Machine-learning estimates, not calculations

| formula | method | remark | ideal work of separation [J/m²] |
|---|---|---|---|
| Fm-3m Cu(111) on Pm-3m TmAu(100) | ML-estimated r2SCAN+rVV10 | - | 2.97 |
| Im-3m Fe(100) on I4/mmm Sm2O2Te(103) | ML-estimated r2SCAN+rVV10 | this method failed a lab check: work of separation | 1.73 |